Calculated results with some random noise added

{"compound": "monoclinic HfO2", "system": "Ba_Hf-S_O pair", "method": "approximate HSE06", "remark": "Ba_Hf–S_O(+4) may not be converged; the host may rearrange around Ba_Hf(0)", "pair binding energy (Ba_Hf(0) + S_O(+4) → Ba_Hf–S_O(+4)) [eV]": 3.7}